Approximate values from a learned model for possibly hypothetical materials.

Compound & Symmetry & Theory & Estimated band gap [eV] \\
\hline
Th3Mn6Co2SiC9 & C2/m & ML-r2SCAN & 0.0 \\